ML estimates (not first-principles results).

[ML-r2SCAN] amorphous Si–Ba–O (27.5 at.% Si, 8.7 at.% Ba and 63.8 at.% O) (remark: a learned potential made the glass): dielectric constant κ (static) = 6.93
[ML-r2SCAN] Ca3La3Al8Si6Ge6 in P4_2/mmc, tetragonal: ΔHf = -0.44 eV per atom
[ML-r2SCAN] NaBi3S5 in C2/c, monoclinic: high-frequency dielectric constant = 10.3
[ML-r2SCAN] Mg3AsSb in Pm-3m (remark: without LO-TO splitting): highest optical phonon frequency at Γ = 276 cm⁻¹
[ML-r2SCAN] Mn16S7 in I-43m, cubic: orientation-averaged linear expansion coefficient α(300 K) = 17.7 10⁻⁶/K
[ML-r2SCAN] CdCuF4 in C2/m, monoclinic, calculated at 300 K: lattice contribution to thermal conductivity in the isotopically pure limit = 3.6 W/mK
[ML-r2SCAN] Li8Nb2O9 in P2_13, cubic, Nb and Li on each other's sites, charge: 0: E_f (close antisite pair) = 3.01 eV
[ML-r2SCAN] Pd-doped Al at 500 K: grain boundary segregation free energy = -0.38 eV
[ML-r²SCAN+rVV10] Co(0001) on Hf-terminated SrHfO3(101) (orthorhombic perovskite structure) (remark: this method failed a lab check): reversible work per unit area to separate the interface into two free surfaces = 1.55 J m-2
[ML-r²SCAN, quasi-harmonic to first order] PrAgAsP in Pnma, orthorhombic: average linear CTE at room temperature (r2SCAN) = 13.9 10⁻⁶/K
[ML-r2SCAN] Rb2PO3F in Pnma: effective hole mass = 6.9 mₑ
[ML-r²SCAN+rVV10] CsCu3S2 (0001) in P-3m1, trigonal: VBM depth below vacuum = 2.81 eV
[ML-r²SCAN with HSE06 band edges] TiB/β-Ga2O3(-201) Schottky junction (remark: this method failed a lab check): n-type Schottky barrier = -0.33 eV
[ML-r²SCAN+rVV10] BaZn3Sn2Te11 in Pccn, orthorhombic, calculated at 300 K: lattice contribution to thermal conductivity in the isotopically pure limit = 0.54 W/mK
[ML-r²SCAN, without spin-orbit coupling, over all directions] SrBi2S4 in R-3m, rhombohedral: electron effective mass m* = 0.34 mₑ
[ML-r²SCAN+rVV10] cubic GaSb(110) deposited on cubic GaAs(110) (remark: this method failed a lab check): work per unit area to separate the interface into two free surfaces = 0.91 J m-2
[ML-r²SCAN+rVV10] MgCd2Ge2S8 (01-2) in P-1, triclinic, from the bulk band edges: VBM depth below vacuum = 6.27 eV
[ML-r2SCAN] V3Pd/Si(001) Schottky junction, with Au segregated at the interface: interface energy per unit area = 0.32 J m-2
[ML-r2SCAN] Cu2Co in Fm-3m, (331) surface: vacuum work function = 4.58 eV
[ML-r²SCAN with HSE06's shift] amorphous Al–Si–O–N (26.8 at.% Al, 11.5 at.% Si, 58.6 at.% O and 3.1 at.% N) (remark: a learned potential made the glass; this method failed a lab check): estimated optical band gap Eg from the Tauc plot = 5.78 eV
[ML-HSE06+SOC] In0.5Ga0.5P/Si0.4375Ge0.4375Sn0.125 on Sn(110) (remark: this method failed a lab check): VBO (In0.5Ga0.5P − Si0.4375Ge0.4375Sn0.125) = -0.64 eV
[ML-r²SCAN+rVV10] Ag2MgSnS4 (110) in I-42m, tetragonal: VBM depth below vacuum = 6.08 eV
[ML-r2SCAN] Ti3Bi in Pm-3n, (211) surface: vacuum work function = 3.63 eV
[ML-r2SCAN] LiAl2(OH)6Cl layered double hydroxide (10-12): surface energy σ = 0.66 J m-2
[ML-r2SCAN] ThMn4Tl3Ga5Co11 in P2_12_12_1, orthorhombic: ρ(300 K) = 71 μΩ-cm
[ML-r²SCAN+rVV10] P63/mmc Hf(10-10) on Fm-3m CaTe(100) (remark: this method failed a lab check): work per unit area to separate the interface into two free surfaces = 1.27 J m-2
[ML-r²SCAN+rVV10] amorphous GeSbS (atomic ratio Ge:Sb:S = 22:30:48) (remark: a learned potential made the glass): mass density (ρ) = 4.13 g/cm^3
[ML-r2SCAN] Ga3SiCN3 in Pmn2_1, orthorhombic: static εr = 9.9
[ML-r2SCAN] Mg5ZnSb3 in P6_3/mcm, hexagonal, Zn and Sb on each other's sites, charge: 0: E_f (close antisite pair) = 0.99 eV
[ML-r2SCAN] MoNi4Pt4 in Cm: ħω_p = 3.24 eV
[ML-DD-r²SCANH with spin-orbit coupling] NaAsSe2 in P-1, triclinic: estimated VBM–CBM gap = 1.95 eV
[ML-PBEsol] YZr4Sc3Mn4Al8Si4 in P-43m, cubic: ΔHf = -0.50 eV per atom